# Predictions of a model fitted to DFT (not simulated directly)

ML-r2SCAN run on TlAgSrF6 (P42nm) finished: strongest infrared line's intensity = 440 km/mol